Estimates from a network trained on simulations for known or invented materials

Within ML-r²SCAN+rVV10, a-Zr57H43 (at.%, density 2.492 g/cm³) (remark: a learned potential made the glass) is found to have a Young's modulus of 122 GPa.
Within ML-r²SCAN+rVV10, amorphous Al35B65 at 2.165 g/cm³ (remark: a learned potential made the glass) is found to have a Young's modulus of 184 GPa.
Within ML-r²SCAN+rVV10, a-(Nb2O5)0.54(B2O3)0.168(MgO)0.23(Al2O3)0.062 (remark: a learned potential made the glass) is found to have a Young's modulus of 73 GPa.
Within ML-r²SCAN+rVV10, a-Ge14Sb10Se32S44 (at.%) (remark: a learned potential made the glass) is found to have a Young's modulus of 14.0 GPa.
Within ML-r2SCAN meta-GGA, amorphous W74Ti26 (remark: a learned potential made the glass; the modulus is about 15% above a fully relaxed glass's) is found to have a Young's modulus of 181 GPa.
Within ML-r²SCAN+rVV10, a-In8Ge4As7Se81 (at.%) (remark: a learned potential made the glass) is found to have a Young's modulus of 15.7 GPa.
Within ML-r²SCAN+rVV10, a-Si0.6B0.4O1.055N0.497 (remark: a learned potential made the glass) is found to have a Young's modulus of 86 GPa.
Within ML-r²SCAN+rVV10, a-(ZnO)0.573(SiO2)0.303(Al2O3)0.062(In2O3)0.062 (remark: a learned potential made the glass) is found to have a Young's modulus of 90 GPa.
a-Lu0.92Zr0.08O0.676N0.576 was studied in ML-r²SCAN+rVV10 (remark: a learned potential made the glass), where its Young's modulus equals 121 GPa.
a-Ge41Se53S6 (at.%) was studied in ML-r²SCAN+rVV10 (remark: a learned potential made the glass), where its Young's modulus equals 22.9 GPa.
a-Si0.73Ge0.27O1.607N0.262 was studied in ML-r²SCAN+rVV10 (remark: a learned potential made the glass), where its Young's modulus equals 78 GPa.
Within ML-r²SCAN+rVV10, amorphous In31Si29Zn21Sn19 oxide (remark: a learned potential made the glass) is found to have a Young's modulus of 95 GPa.
Within ML-r2SCAN meta-GGA, a-Fe52Ge14Si18B16 (at.%) (remark: a learned potential made the glass; the modulus is about 15% above a fully relaxed glass's) is found to have a Young's modulus of 152 GPa.
Within ML-r²SCAN+rVV10, amorphous Ge19Te81 (remark: a learned potential made the glass) is found to have a Young's modulus of 19.2 GPa.
a-(Bi2O3)0.344(ZrO2)0.438(Ta2O5)0.219 was studied in ML-r²SCAN+rVV10 (remark: a learned potential made the glass), where its Young's modulus equals 77 GPa.
Within ML-r²SCAN+rVV10, amorphous Sn39Si30W18Zn13 oxide (remark: a learned potential made the glass) is found to have a Young's modulus of 75 GPa.
Within ML-r²SCAN+rVV10, amorphous In44Se51As5 (remark: a learned potential made the glass) is found to have a Young's modulus of 38.1 GPa.
Within ML-r2SCAN meta-GGA, amorphous Y69Ta31 alloy (at.%) (remark: a learned potential made the glass; the modulus is about 15% above a fully relaxed glass's) is found to have a Young's modulus of 47.5 GPa.
Within ML-r²SCAN+rVV10, a-Hf0.77W0.23O0.935N0.863 (remark: a learned potential made the glass) is found to have a Young's modulus of 149 GPa.
amorphous Co54Nb30Fe16 alloy (at.%) was studied in ML-r2SCAN meta-GGA (remark: a learned potential made the glass; the modulus is about 15% above a fully relaxed glass's), where its Young's modulus equals 151 GPa.
amorphous Bi81Sc19 oxide was studied in ML-r²SCAN+rVV10 (remark: a learned potential made the glass), where its Young's modulus equals 49.0 GPa.
Within ML-r²SCAN+rVV10, a-(CaO)0.626(WO3)0.267(SnO2)0.082(In2O3)0.026 (remark: a learned potential made the glass) is found to have a Young's modulus of 68 GPa.
Within ML-r²SCAN+rVV10, a-As6Te48Se46 (at.%) (remark: a learned potential made the glass) is found to have a Young's modulus of 16.4 GPa.
a-(Al2O3)0.465(Ta2O5)0.289(SiO2)0.246 was studied in ML-r²SCAN+rVV10 (remark: a learned potential made the glass), where its Young's modulus equals 108 GPa.
a-Si15Sb53Te32 (at.%) was studied in ML-r²SCAN+rVV10 (remark: a learned potential made the glass), where its Young's modulus equals 26.9 GPa.
a-Si3P26Se71 (at.%) was studied in ML-r²SCAN+rVV10 (remark: a learned potential made the glass), where its Young's modulus equals 14.0 GPa.
amorphous Ti76Zr24 oxynitride with 39% N was studied in ML-r²SCAN+rVV10 (remark: a learned potential made the glass), where its Young's modulus equals 156 GPa.
Within ML-r²SCAN+rVV10, a-Si0.62Nb0.38O1.05N0.76 (remark: a learned potential made the glass) is found to have a Young's modulus of 122 GPa.
a-(SrO)0.763(HfO2)0.206(Al2O3)0.031 was studied in ML-r²SCAN+rVV10 (remark: a learned potential made the glass), where its Young's modulus equals 65 GPa.
Within ML-r²SCAN+rVV10, amorphous Ba41Ta29Ti22Ge8 oxide (remark: a learned potential made the glass) is found to have a Young's modulus of 60 GPa.
a-B29C46N25 (at.%, density 2.156 g/cm³) was studied in ML-r²SCAN+rVV10 (remark: a learned potential made the glass), where its Young's modulus equals 212 GPa.
Within ML-r²SCAN+rVV10, amorphous Pb57In27Al16 oxide (remark: a learned potential made the glass) is found to have a Young's modulus of 44.8 GPa.